Estimates from a network trained on simulations for possibly hypothetical materials.

[ML-r2SCAN0] orthorhombic B2Ca2CdO6 [Ccce, orthorhombic]: high-frequency dielectric constant ε∞ = 2.9